Q: What does ML-HSE give for amorphous Ga24Sb22Te54 (remark: a learned potential made the glass)?
A: The estimated bandgap without tail states is 1.49 eV.

Q: What does ML-r2SCAN+rVV10 give for amorphous Zr0.66Ti0.34O1.405N0.396 (remark: a learned potential made the glass)?
A: The dens. is 5.13 g/cm³.

Task: estimate the ML-r2SCAN+rVV10 result for SrCaY4Sn2O12 (space group R3).
Answer: bulk modulus K 142 GPa

Q: What does ML-HSE give for CaMnAl2O6 (space group Cmcm)?
A: The estimated band-gap energy is 4.09 eV.

Task: estimate the ML-r2SCAN and HSE06 result for LiCu(TeO4)F (space group C2/c, No. 15).
Answer: static dielectric constant κ 10.1

Task: estimate the ML-r2SCAN+rVV10 with HSE06 band edges result for Al(111)/LiCl(001).
Answer: barrier height Φ_Bn 3.80 eV

Task: estimate the ML-r²SCAN result for In4B4Sb2As3P3 (space group P1, No. 1).
Answer: ΔH_f -0.14 eV per atom

Task: estimate the ML-r²SCAN result for Ti3Pb3C3NO2 (space group Cmm2).
Answer: ΔH_f -1.12 eV per atom